Machine-learning estimates, not calculations

cubic TmAu(100)/hexagonal Zr3Al3C5(0001) / ML-estimated r2SCAN+rVV10 / ideal work of separation (W_sep): 2.9 J m-2
hexagonal NbSi2(10-10)/tetragonal Mo5Si3(100) / ML-estimated r2SCAN+rVV10 / ideal work of separation (W_sep): 4.4 J m-2